Output of a DFT surrogate for possibly hypothetical materials (not calculations).

ML-HSE06 run on RbCa₆Ti₂SbO₁₂ [P3₁21], (20-21)-oriented surface, from the bulk band edges finished: ionization potential = 4.18 eV
ML-HSE06 run on silver phosphide (Ag₃P₁₁) [Cm], (13-4)-oriented surface, from the bulk band edges finished: ionization potential = 5.28 eV
ML-HSE06 run on Cd(OH)F [P6₃mc], (10-10)-oriented surface, from the bulk band edges finished: ionization potential = 7.96 eV
ML-r2SCAN+rVV10 run on lecontite (NH₄NaSO₄·2H₂O), (001)-oriented surface, from the bulk band edges finished: ionization potential = 6.93 eV
ML-r2SCAN+rVV10 run on CuSb₆O₈(SeO₄)₂ [P-1], (001)-oriented surface, from the bulk band edges finished: ionization potential = 6.35 eV
ML-r2SCAN run on calcium aluminum oxide (CaAl₄O₇) [C2/c], (11-3)-oriented surface, from the bulk band edges finished: ionization potential = 7.31 eV
ML-r2SCAN run on K₂RbNa₃Nd₃Nb₃O₁₅ [R3], (02-21)-oriented surface, from the bulk band edges (remark: 4f levels left out) finished: ionization potential = 4.89 eV
ML-HSE06 run on Ra₃Zn₃(TeO₆)(PO₄)₂ [P321], (10-10)-oriented surface, from the bulk band edges finished: ionization potential = 6.40 eV
ML-r2SCAN run on BaAg(SO4)2 [C2/m], (31-1) surface, from the bulk band edges finished: ionization potential = 7.24 eV
ML-HSE06 run on PVO4 [C2/m], (001) surface, from the bulk band edges finished: ionization potential = 7.67 eV
ML-HSE06 run on BaAu₂GeSe₄ [I222], (001)-oriented surface, from the bulk band edges finished: ionization potential = 5.26 eV
ML-HSE06 run on AgSbO3 [R-3c], (10-11) surface, from the bulk band edges finished: ionization potential = 7.19 eV
ML-r2SCAN run on CdH₂P₂O₇ [P-1], (001)-oriented surface, from the bulk band edges finished: ionization potential = 8.30 eV
ML-HSE06 run on Gd2MoO5 [C2/m], (001) surface, from the bulk band edges finished: ionization potential = 4.88 eV
ML-r2SCAN run on CdC₂O₄ [Ibam], (210)-oriented surface, from the bulk band edges finished: ionization potential = 7.34 eV
ML-HSE06 run on MnTe₂O₅ [C2/c], (110)-oriented surface, from the bulk band edges finished: ionization potential = 5.57 eV
ML-r2SCAN+U run on rubidium lithium iron fluoride (Rb₂LiFeF₆) [Fm-3m], (110)-oriented surface, from the bulk band edges finished: ionization potential = 7.98 eV
ML-HSE06 run on As₂Te₃ [P-1], (100)-oriented surface, from the bulk band edges finished: ionization potential = 5.08 eV
ML-HSE06 run on potassium tantalum oxide (K₃TaO₄) [Pmn2₁], (111)-oriented surface, from the bulk band edges finished: ionization potential = 4.97 eV
ML-r2SCAN+rVV10 run on WP₂Se₇ [P2₁], (10-1)-oriented surface, from the bulk band edges finished: ionization potential = 5.58 eV
ML-HSE06 run on cesium magnesium cadmium arsenide (CsMgCd₃As₃) [Pmm2], (113)-oriented surface, from the bulk band edges finished: ionization potential = 4.08 eV
ML-HSE06 run on calcium hydride (CaH₂) [Pnma], (100)-oriented surface, from the bulk band edges finished: ionization potential = 5.91 eV
ML-r2SCAN run on C₁₀H₂₂N₂O₄Zn [C2/c], (20-1)-oriented surface, from the bulk band edges finished: ionization potential = 5.65 eV
ML-r2SCAN run on BaSiTeO6 [P-1], (100) surface, from the bulk band edges finished: ionization potential = 7.02 eV
ML-r2SCAN+rVV10 run on potassium scandium copper phosphide (K₂ScCuP₂) [P-4m2], (001)-oriented surface, from the bulk band edges finished: ionization potential = 1.72 eV
ML-HSE06 run on chromium vanadium fluoride (CrVF₈) [P1], (100)-oriented surface, from the bulk band edges finished: ionization potential = 10.50 eV
ML-HSE06 run on Ni2HfF8 [I222], (010) surface, from the bulk band edges finished: ionization potential = 9.78 eV
ML-HSE06 run on cadmium zirconium fluoride (CdZrF₆) [P-1], (011)-oriented surface, from the bulk band edges finished: ionization potential = 11.41 eV
ML-r2SCAN run on europium gadolinium sulfide (EuGd₂S₄) [I-42d], (101)-oriented surface, from the bulk band edges finished: ionization potential = 3.70 eV
ML-HSE06 run on CaGeO3 [R3c], (01-12) surface, from the bulk band edges finished: ionization potential = 7.20 eV
ML-r2SCAN run on BaAl(BO₃)F₂ [P6₃/m], (10-10)-oriented surface, from the bulk band edges finished: ionization potential = 6.69 eV
ML-r2SCAN+rVV10 run on sodium erbium bromide (NaErBr₄) [P2/c], (100)-oriented surface, from the bulk band edges (remark: 4f levels left out) finished: ionization potential = 7.45 eV